These calculated values have been blurred a little, so none is exact

| formula | symmetry | system | method | remark | result |
|---|---|---|---|---|---|
| crystalline InGaZnO4, with Ga and Zn ordered in rows | - | Sn on Ga's site next to a vacancy of O | approximate HSE06 | - | +3/+1 level relative to the VBM 1.21 eV |
| HfZrO4 | Pc | C on the O site beside an Al_Zr substitution, an ordered alloy | approximate HSE06 | - | ε(+3/0) above the valence band maximum 3.63 eV |
| alpha-quartz SiO2 | P3221 | As on Si's site next to N on O's site | approximate HSE06 | the host may rearrange around As_Si–N_O(-2) | transition level above valence band (0/-2) 5.46 eV |
| 4H-SiC | - | nearest-neighbour pair of the O-on-C substitution and S at a site normally held by C | approximate HSE06 | O_C–S_C(+4) may not be converged | +4/+2 charge-state transition energy above the VBM 0.49 eV |
| β-Ga2O3 | - | magnesium replacing a gallium atom beside iron on the gallium site | approximate HSE06 | - | transition level above valence band (+1/0) 0.91 eV |
| diamond | - | Mg on C's site next to Sn on C's site | approximate HSE06 | - | (+2/+1) level measured from the valence band maximum 0.08 eV |
| β-Si3N4 | P63/m | C on N's site next to P on Si's site | approximate HSE06 | some electrons of C_N–P_Si(-4) may be the host's own; C_N–P_Si(-4) may not be converged | transition level for -2/-4 relative to the VBM 5.57 eV |
| 2H-WS2 | P63/mmc | W vacancy beside a Re atom occupying a W site | approximate HSE06 | Re_W–v_W(-3) may not be converged | -2/-3 thermodynamic level (from VBM) 1.27 eV |
| zinc-blende GaAs | - | nearest-neighbor pair of a vacant As site and a Si_Ga substitution | approximate HSE06 | Si_Ga–v_As can rearrange into a lower defect | thermodynamic charge transition level (+2/0) from the valence band 0.1 eV |
| wurtzite AlN | - | Ge on Al's site next to a vacancy of N | approximate HSE06 | a lower state of Ge_Al–v_N(-3) may be missing | location of ε(-2/-3) above the valence band edge 4.82 eV |
| rutile SnO2 | - | first-neighbour pair formed by substitutional Ga on the Sn site and the Ga-on-Sn substitution | approximate HSE06 | - | -1/-2 ionization level above the VBM 1.5 eV |
| 2H-MoS2 | - | Ta-on-Mo substitution next to a single H interstitial | approximate HSE06 | - | 0/-1 charge-state transition energy above the VBM 1.75 eV |